Machine-learning estimates for possibly hypothetical materials (not calculations):

With ML-HSE, we obtain for a-Ge28As18Se44S10 (remark: a learned potential made the glass) a predicted band gap (tail states excluded) of 2.08 eV.
With ML-r²SCAN, we obtain for Nd6 O12 Te1 (Pa-3) a bulk modulus of 138 GPa.
With ML-r²SCAN, we obtain for MgY on an AlGaN2(0001) substrate an interfacial energy per unit area (γ_int) of -0.58 J m⁻².
With ML-r²SCAN, we obtain for Ba4RhSn (C2/c) a Drude plasma energy ħΩ_p of 1.59 eV.